Estimates for ideal, clean interfaces

P41212 MgAs4(100) on R-3 CaSnO3(10-14) by surrogate r2SCAN+rVV10 → separation work 0.63 J m-2
film of YP(100) [Fm3̄m] on SrMoO₄(001) [I4₁/a] by surrogate r2SCAN+rVV10 (remark: this method failed a lab check: work of separation) → separation work 1.08 J m-2